# Estimates from a network trained on simulations for real and hypothetical materials (not first-principles results)

| Crystal | Symmetry | System | Method | Specific surface energy [J/m²] |
|---|---|---|---|---|
| CsNaTcF6 | P-31c | (0001) surface | ML-r2SCAN | 0.2 |
| Pb4Al2O7(0001) surface | #147 | - | ML-r2SCAN | 0.2 |
| BaMgAl4 | Cmmm | (110) surface | ML-r2SCAN | 0.8 |
| CrF3 | R-3c | (11-20) surface | ML-r2SCAN+U | 1.2 |
| Tm6Nb2C7 | Fm-3m | (110) surface | ML-r2SCAN | 1.7 |
| Mg3ZnGa7Ag2Pt9(10-10) surface | #174 | - | ML-r2SCAN | 1.2 |
| Ta2V2FeSi(221) surface | #63 | - | ML-r2SCAN | 2.9 |
| ScCr2Cu(101) surface | #131 | - | ML-r2SCAN | 1.6 |